ML estimates for possibly hypothetical materials

SnPt3Ge2 (C2/m) was studied in ML-r2SCAN meta-GGA, where its bulk resistivity times mean free path along the axis where the product is largest equals 27.0 ×10⁻¹⁶ Ω m².
rhombohedral Sc$_6$Ni$_{15}$Co$_7$ intermetallic (#160) was studied in ML-r2SCAN meta-GGA, where its volume magnetization μ$_{0M}$ equals 0.469 T.
Within ML-r2SCAN meta-GGA, tetragonal uranium aluminum silicide (UAl$_2$Si$_2$) (#139) is found to have an absorption cross section per unit volume of a small sphere in water from 400 to 700 nm of 10.5 μm²/μm³.
Within ML-r2SCAN shifted to the HSE06 gap, tetragonal SrScSe$_2$H (#123) is found to have a RI at 589 nm (polarization ⊥ c) of 2.95.
LiBaSbCl6 (P312) was studied in ML-r2SCAN+rVV10 shifted to the HSE06 gap, where its lowest photon energy with direct absorption coefficient α$_{dir}$ ≥ 10 μm⁻¹ equals 4.41 eV.
Within ML-r2SCAN+U, orthorhombic calcium iron oxide (Ca$_3$Fe$_2$O$_7$) (#36) is found to have a largest intraband plasma frequency of 1.87 eV.
tetragonal W$_2$PdRh intermetallic (#119) was studied in ML-r2SCAN meta-GGA, where its density of states at the Fermi level equals 0.64 per eV per atom.
monoclinic molybdenum zirconium sulfide (MoZr$_6$S$_{12}$) (#12) was studied in ML-r2SCAN meta-GGA (remark: probably metallic, and in good metals electrons carry most of the heat), where its amorphous limit of the lattice thermal conductivity equals 0.818 W/m·K.
Sr4PtTcO (I4mm) was studied in ML-r2SCAN+rVV10, where its reflectance at 633 nm equals 42.4 %.
Within ML-r2SCAN meta-GGA, GaP2 (C2) is found to have a bulk modulus of 58 GPa.
tetragonal ScNiAu$_2$ intermetallic (#119) was studied in ML-r2SCAN meta-GGA, where its quasi-static Q$_{LSPR}$ (−ε$_1$/ε$_2$) at 633 nm equals 0.03.
rhombohedral zirconium tantalum nitride (Zr$_3$TaN$_4$) (#166) was studied in ML-r2SCAN meta-GGA, where its absorptive part ε$_2$ of the complex permittivity for 633 nm light equals 2.4.